The numbers that follow are not calculations or measurements: all are machine-learned estimates of what the specified method would give. Some random noise has been added.

When the vacancy–P complex (v_Ca–P_F) in cubic CaF2 (Fm-3m) is treated with ML-predicted HSE, the binding energy (positive if they attract) (between neutral defects) is about 6.71 eV.
For interstitial Co next to interstitial S in 3C-SiC (F-43m), we find the ML-predicted HSE binding energy for neutral defects (positive = bound) to be about 1.8 eV.
In ML-predicted HSE, the binding energy (positive if they attract) (between neutral defects) associated with H on O's site next to interstitial Cl in cubic Sc2O3 (Ia-3) is about 1.8 eV.
The ML-predicted HSE prediction for the binding energy of the complex (positive = bound) for neutral defects of Ca$_\text{Zr}$–Sc$_\text{i}$ in monoclinic zirconium(IV) oxide (P2$_1$/c) is 6.6 eV.
For a system consisting of the 1NN complex of Sc substituting for W with the O adatom in monolayer WSe2, the ML-predicted HSE pair binding energy (neutral charge states, negative if unbound) is about 1.80 eV.
The ML-predicted HSE result for the binding energy (positive if they attract) (between neutral defects) of Nb on Si's site next to interstitial Ag in α-quartz SiO2 (P3221) is 0.8 eV.
The pairing energy (energy released on pairing) for neutral pair from neutral constituents for Ge incorporated on the Zn sublattice adjacent to Au incorporated on the Zn sublattice (Ge_{Zn}–Au_{Zn}) in zinc-blende ZnS (F-43m), according to ML-predicted HSE, is 3.28 eV.
Going by ML-predicted HSE, the E_bind (positive if bound) for neutral defects for the vacancy–platinum complex (Va(C)–Ptᵢ) in 4H-SiC should be 7.8 eV.
